Estimates, from a fitted model

Columns: ML-estimated volume per atom [Å³]; ML-estimated enthalpy of formation ΔH_f [eV per atom]
PbUS2O8: 14.27 -1.99
triclinic Pu2Te4Br2O11 [P-1, No. 2]: 17.61 -1.86
monoclinic UCu2Te3 [C2/m, No. 12]: 25.8 -0.63
Na2Sr4US6O10: 17.39 -2.33
UMgSr2O6: 13.73 -3.36
MnUS3: 20.1 -1.51
PuTe1.8Se0.2O6: 15.20 -1.95
Mg3Th: 25.2 -0.06